| Compound | Functional | Mass per unit volume [g cm⁻³] |
|---|---|---|
| a-SiSrMgTiOxNy (Si:Sr:Mg:Ti = 54:23:18:5, O:N = 70:30) | an ML model of a learned potential | 3.2 |
| amorphous Si85Ta15 oxide | an ML model of a learned potential | 2.9 |
| a-Si0.68La0.19Al0.13O1.84 | an ML model of a learned potential | 3.1 |
| a-Ag0.11Si0.15Te0.74 | an ML model of a learned potential | 5.3 |
| a-Si0.63Al0.21Sc0.12Mg0.04O1.795 | an ML model of a learned potential | 2.5 |
| a-La0.64As0.21Te0.15 | an ML model of a learned potential | 5.4 |
| a-Ge0.16Sb0.13Te0.52Se0.19 | an ML model of a learned potential | 5.3 |
| a-SiYScOxNy (Si:Y:Sc = 50:39:11, O:N = 77:23) | an ML model of a learned potential | 3.9 |
| a-Si0.06Sb0.36Te0.31Se0.27 | an ML model of a learned potential | 5.3 |
| a-Al0.42La0.23Ta0.18Si0.17O1.765 | an ML model of a learned potential | 4.8 |
| a-Si0.79Ta0.18Sc0.03O2.075 | an ML model of a learned potential | 3.1 |
| amorphous Si57Sr43 oxide | an ML model of a learned potential | 3.4 |
| a-Ge0.42As0.07Se0.51 | an ML model of a learned potential | 4.6 |
| a-Si0.48Sr0.33Al0.19O1.575 | an ML model of a learned potential | 3.2 |
| a-Si0.11As0.26S0.63 | an ML model of a learned potential | 2.5 |
| 59.5SiO₂–32.4MgO–8.1Al₂O₃ glass (mol%) | an ML model of a learned potential | 2.5 |